crystal; symmetry; system; method; remark; result
Y8Ga15Cu2; R3; -; ML-r2SCAN; -; plasma energy ħω_p 2.8 eV
Cmcm SnSe(010) on R-3m Bi2Te2Se(0001); -; -; ML-r²SCAN+rVV10 with HSE06 band edges; -; Ev(SnSe) - Ev(Bi₂Te₂Se) 0.9 eV
Sn₂GaN; P6₃/mmc, hexagonal; -; ML-r2SCAN; -; bulk resistivity at room temperature 22 micro-ohm cm
film of ZrGe₂ on ZnO(101̄0); -; -; ML-r2SCAN; -; interface energy -1.5 J/m²
In0.875Ga0.125As/In0.5Al0.5As0.5P0.5 on InP(001); -; -; ML-HSE06 + spin-orbit coupling; this method failed a lab check; Ev(In₀.₈₇₅Ga₀.₁₂₅As) - Ev(In₀.₅Al₀.₅As₀.₅P₀.₅) 0.5 eV
SrV₂O₆(001) covered by HfRu(111); -; -; ML-r²SCAN+rVV10 with HSE06 band edges; this method failed a lab check; barrier height ΦBn 0.5 eV
HgAl₂F₆; Fd3̄m, cubic; -; ML-r²SCAN+rVV10; -; effective mass of a hole (m*h) 2.8 m_e
Sc₃GeSe₂(001) surface; C2/m, monoclinic; -; ML-r²SCAN+rVV10; -; surface energy 1.3 J/m²
IrZn; P-6m2; (0001) surface; ML-RPBE; -; energy of hydrogen adsorption with the revised Perdew–Burke–Ernzerhof (RPBE) functional -0.6 eV
monoclinic double perovskite Sr₂InNbO₆; -; Cl on the O site (Cl_O); ML-HSE06; further charges may be stable; (0/+) CTL above the VBM 4.3 eV
Fe3AsO7; P21/m; (12-1) surface; ML-r2SCAN; -; ionization potential 6.7 eV
ML WSe₂–a-Ho₀.₇Ga₀.₃O₁.₅ interface; -; -; ML-r²SCAN with hybrid band edges; "a learned potential made the glass; this method failed a lab check; 4f levels left out"; electron tunneling barrier 1.9 eV
Cd0.0625Mg0.9375Se0.75Te0.25/Zn0.75Cd0.25Se0.25Te0.75 on ZnTe(001); -; -; ML-HSE06 + spin-orbit coupling; this method failed a lab check; Ec(Zn₀.₇₅Cd₀.₂₅Se₀.₂₅Te₀.₇₅) - Ec(Cd₀.₀₆₂₅Mg₀.₉₃₇₅Se₀.₇₅Te₀.₂₅) -0.2 eV
Ti₉W₂O₂₄; C2, monoclinic; -; ML-r²SCAN+rVV10; -; predicted Eg 2.1 eV
glassy Al₂O₃-HfO₂-SiO₂ (37 mol% HfO₂ and 26 mol% SiO₂, balance Al₂O₃); -; -; ML-r²SCAN with HSE06's shift; "a learned potential made the glass; this method failed a lab check"; predicted E_Tauc 6.0 eV
LaBi(100)/KYS₂(0001) stack; -; -; ML-r²SCAN+rVV10; this method failed a lab check; work of interfacial separation 0.2 J/m²
BaSr2Hf2O7; P4/mmm; interstitial Hf; ML-DD-RSH-CAM; further charges may be stable; (-/0) CTL above the VBM 5.9 eV
TiP₂S₆(110) covered by TaN(101̄0) [P6̄m2]; -; -; ML-r²SCAN+rVV10 with HSE06 band edges; this method failed a lab check; barrier height ΦBn 0.8 eV
Zn₃AsS₄Br; P6₃mc, hexagonal; -; ML-r2SCAN; without LO-TO splitting; ω_max(Γ) 405 1/cm
Sr₃Ga₃AsTi₂O₁₄; P321, trigonal; Ga and Ti on each other's sites, charge: 0; ML-r2SCAN; -; site-exchange energy for two neighboring atoms 0.5 eV
Sc₃In₂Ru; Ama2, orthorhombic; -; ML-r2SCAN; -; predicted Eg 0.0 eV
InAs/In0.375Al0.625As on InAs0.5P0.5(001); -; -; ML-HSE06 + spin-orbit coupling; this method failed a lab check; Ev(InAs) - Ev(In₀.₃₇₅Al₀.₆₂₅As) 0.3 eV
SrTe; Fm-3m; Li on Sr's site; ML-HSE06; further charges may be stable; (-/0) CTL above the VBM 0.2 eV
MnSb₂S₄; C2/m, monoclinic; temperature: 300; ML-r²SCAN+rVV10; -; lattice contribution to the thermal conductivity at 300 K (directional average, single isotope per element, r2SCAN + BTE) 1.8 W/(m·K)